Estimates from a network trained on simulations for real and hypothetical materials.

* VIr6Cu in P-6m2, No. 187: ML-r2SCAN meta-GGA calculated density 19.1 g/cm3
* LaCo2B in P6_222, No. 180, neutral V_B, B-rich growth conditions: ML-r2SCAN meta-GGA unrelaxed defect formation energy 2.04 eV
* Y2In5Mn in Amm2, No. 38: ML-r2SCAN meta-GGA reflectance (λ = 633 nm) 63.2 %
* Mo4Se in C2/m: ML-r2SCAN meta-GGA stiffness matrix element C12 119 GPa
* ZrAuAl in Immm, No. 71: ML-r2SCAN meta-GGA density of states at the Fermi level 0.549 per eV per atom
* TbZr2ScInBiSe10 in P2_1/c, No. 14: ML-r²SCAN+rVV10 (remark: 4f moments left out) magnetic moment per atom 0.000 μB per atom
* ZnB2Te2Se2 in C2, No. 5: ML-r²SCAN+rVV10 and r²SCAN Froehlich coupling parameter of the electron polaron 0.272
* Rb10TaNb2Ag5O15 in P321, No. 150: ML-r²SCAN shifted to the HSE06 gap E_onset (direct absorption, α = 10/μm) 4.34 eV
* TiMoC2 in R3m: ML-r2SCAN meta-GGA cell volume per atom 10.20 Å³/atom
* Sn3MgGa2 in Cmmm, No. 65: ML-r2SCAN meta-GGA ρλ 9.8 ×10⁻¹⁶ Ω m²
* Hf2TaFe8Al in Pm, No. 6: ML-r2SCAN meta-GGA μ_0M_s 1.100 T
* HfSb2Se in P4mm, No. 99: ML-r²SCAN+rVV10 reflectance (λ = 550 nm) 49.3 %